| Formula | Space group | Functional | Result |
|---|---|---|---|
| Y3ZnGe3 | P-4m2 | ML-r²SCAN | DOS(EF) 0.438 per eV per atom |
| Cs2C2O4 (cesium oxalate) | P2_1/c | ML-r²SCAN | modulus of hydrostatic compression 21 GPa |
| Zr2Si | I4/mcm | ML-optB86b-vdW | DOS(EF) 0.480 per eV per atom |
| Ce3RuCl3 | P2_1/m | ML-r²SCAN+rVV10 | cohesive energy with SOC 5.05 eV/atom |